Machine-learning estimates, not calculations

L12 VRh₃(100)/tetragonal ZrO₂(100) was studied in estimated r2SCAN+rVV10 (remark: this method failed a lab check: work of separation), where its work of separation equals 2.2 J/m2.
cubic RuAl(110)/2H-AgAlO₂(101̄0) was studied in estimated r2SCAN+rVV10 (remark: this method failed a lab check: work of separation), where its work of separation equals 1.93 J/m2.
fcc Pt(111)/cubic YB₁₂(110) was studied in estimated r2SCAN+rVV10, where its work of separation equals 4.15 J/m2.
Within estimated r2SCAN+rVV10, Ce(001) on BiOCl(001) (matlockite structure) (remark: this method failed a lab check: a work of adhesion's change between two substrates) is found to have a work of separation of 1.08 J/m2.
Within estimated r2SCAN+rVV10, orthorhombic YAlO₃(100)/rhombohedral LaAlO₃(112̄0) is found to have a work of separation of 3.77 J/m2.
B2 TiRe(110)/tetragonal ZrAl₃(101) was studied in estimated r2SCAN+rVV10, where its work of separation equals 4.03 J/m2.
Within estimated r2SCAN+rVV10, Pbcn CaNb2O6(010) on Fm-3m KI(100) is found to have a work of separation of 0.44 J/m2.
Within estimated r2SCAN+rVV10, rhombohedral Ni₃S₂(213̄1)/orthorhombic PtGe₂(010) is found to have a work of separation of 1.2 J/m2.
bcc Nb(110)/cubic BaNbO₃(100) was studied in estimated r2SCAN+rVV10, where its work of separation equals 2.78 J/m2.
Cmcm CrB(010) on P4/nmm SmSF(001) was studied in estimated r2SCAN+rVV10 (remark: this method failed a lab check: work of separation), where its work of separation equals 2.01 J/m2.
Within estimated r2SCAN+rVV10, orthorhombic PtGe(101)/β-PbF₂(111) (remark: this method failed a lab check: work of separation) is found to have a work of separation of 0.57 J/m2.
P63/mmc PdTe(0001) on Pnma SrGd2O4(100) was studied in estimated r2SCAN+rVV10 (remark: this method failed a lab check: work of separation), where its work of separation equals 0.96 J/m2.
F-43m ZnSe(110) on R-3m NaInSe2(10-14) was studied in estimated r2SCAN+rVV10, where its work of separation equals 0.45 J/m2.
orthorhombic Cu₂CdGeS₄(010)/orthorhombic K₂Se₃(110) was studied in estimated r2SCAN+rVV10, where its work of separation equals 0.48 J/m2.
L10 MnPt(101)/trigonal HfS₂(0001) was studied in estimated r2SCAN+rVV10 (remark: this method failed a lab check: work of separation), where its work of separation equals 0.83 J/m2.
cubic V₃Sb(111)/hexagonal TlInS₂(0001) was studied in estimated r2SCAN+rVV10 (remark: this method failed a lab check: work of separation), where its work of separation equals 1.38 J/m2.